1. Ge12Si12O47S (space group P1): ML-HSE estimated VBM–CBM gap 4.9 eV
2. Re2Ga9In12Zn6 (space group I4/mmm): ML-r²SCAN unscreened plasma frequency 3.9 eV